formula, functional, remark, result
"interface of GaAs0.5Sb0.5 with GaAs0.0625Sb0.9375, (110) orientation, at the in-plane lattice constant of InP", ML-HSE06+SOC, this method failed a lab check, valence band discontinuity ΔE_v (positive if higher in GaAs0.5Sb0.5) -0.5 eV
P4/nmm PrSF(001) on Pnma CaZrO3(010), ML-r²SCAN+rVV10 with HSE06 band edges, 4f levels left out, valence band discontinuity ΔE_v (positive if higher in PrSF) 1.3 eV